{"compound": "amorphous As₈Ge₁₅S₇₇", "method": "ML-r2SCAN+rVV10", "remark": "a learned potential made the glass", "average bond distance [Å]": 2.195}
{"compound": "amorphous Ge₅Se₆₃Si₃₂", "method": "ML-r2SCAN+rVV10", "remark": "a learned potential made the glass", "average bond distance [Å]": 2.314}
{"compound": "amorphous Al₂₅W₆₆Zr₉", "method": "ML-DFT (r2SCAN)", "remark": "a learned potential made the glass", "average bond distance [Å]": 2.883}
{"compound": "amorphous Zr₀.₆₆Te₀.₁₆Ti₀.₁₃Nb₀.₀₅O₂.₀₂₅", "method": "ML-r2SCAN+rVV10", "remark": "a learned potential made the glass", "average bond distance [Å]": 2.083}